To the reader: each result here is what a machine-learned model estimates the named functional would give, not a calculation or measurement. Some random noise has been added.

The predicted impurity-modified work of separation for Ta (110) on HfO2 (001) (baddeleyite structure) with a sheet density of 1.1e15 B atoms per cm² trapped beneath the film (remark: this method failed a lab check: a work of adhesion's change between two substrates), using surrogate r2SCAN+rVV10, is about 1.7 J/m2.
The predicted E_bind for neutral defects (> 0 is attractive) for the (Au_i + Na_i) complex in zincblende AsGa (F-43m), using surrogate HSE, is about 1.3 eV.
For the interface between Tl (0001) and SiO2 (001) (α-cristobalite structure) containing an amount of F equivalent to 0.83 ML (remark: this method failed a lab check: a work of adhesion's change between two substrates), surrogate r2SCAN+rVV10 gives the work of separation (relaxed separated slabs minus the joined interface, per unit area, with the impurity on its preferred side) as 1.8 J/m2.
For the Te-on-Ge substitution sitting between the Sc3Si5 film and the Ge (100) surface (remark: an idealized interface), the segregation energy per dopant atom at the surrogate r²SCAN level of theory is -1.9 eV.
